Estimated by a model fitted to DFT

Compound	Case	Functional	Remark	Result
3C-SiC	Sn_Si-O_i complex	ML-predicted HSE06	shallow levels aren't counted	depth of the +1/0 level below the CBM 1.93 eV
monoclinic HfO2	Cd on Hf's site next to Zr on Hf's site	surrogate HSE06	shallow levels aren't counted	energy of the 0/-1 transition below the conduction band bottom 4.59 eV